Machine-learning estimates, not calculations

Task: estimate the surrogate r2SCAN+rVV10 result for Fm-3m Pt (111) deposited on Pnma Ni2Ge (001).
Answer: separation work 4.15 J/m²

Task: estimate the surrogate r2SCAN+rVV10 result for P6_3/mmc NiSb (0001) deposited on P6_3/mcm Nb5N6 (0001).
Answer: separation work 2.39 J/m²

Q: What does surrogate r2SCAN+rVV10 give for I-42d AgInS2(101) on P3m1 CuScS2(11-20)?
A: The separation work is 0.89 J/m².

Task: estimate the surrogate r2SCAN+rVV10 result for P-3m1 TiS2 (0001) deposited on Fm-3m Na2S (111).
Answer: separation work 0.4 J/m²

Task: estimate the surrogate r2SCAN+rVV10 result for I-42d SiO2 (001) deposited on P4_32_12 ZnP2 (001).
Answer: separation work 1.83 J/m²

Task: estimate the surrogate r2SCAN+rVV10 result for F-43m GaP (111)A deposited on F-43m GaAs (111)B.
Answer: separation work 2.61 J/m²

Q: What does surrogate r2SCAN+rVV10 give for P4/nmm LaCuOSe (102) deposited on P-62m SrP (10-10)?
A: The separation work is 1.04 J/m².

Task: estimate the surrogate r2SCAN+rVV10 result for F-43m BP(100) on I-42m Cu2CdGeTe4(001).
Answer: separation work 1.99 J/m²

Q: What does surrogate r2SCAN+rVV10 give for Fm-3m PbS(100) on Imma Zn2SnO4(010) [spinel (110)]?
A: The separation work is 1.12 J/m².

Q: What does surrogate r2SCAN+rVV10 give for P6_3/mmc NiAs (10-10) deposited on P6_3/mmc Pt2B (10-10)?
A: The separation work is 1.82 J/m².

Q: What does surrogate r2SCAN+rVV10 give for P6_3/mmc Hf3Al3C5 (0001) deposited on Im-3m Nb (110)?
A: The separation work is 3.37 J/m².

Task: estimate the surrogate r2SCAN+rVV10 result for the anti-CdI2-type Nb2C (01−11)/Sb (0001) interface (remark: this method has passed no lab check, and failed one on pairs that react).
Answer: ideal work of separation (W_sep) 1.54 J/m²